Q: What does ML-DFT (r2SCAN) give for Tb4O4Se3 (Amm2)?
A: The Debye temperature θ_D is 281 K.

Q: What does ML-r2SCAN+rVV10 give for CuMg2PbSe4 (I-42m)?
A: The Debye temperature θ_D is 142 K.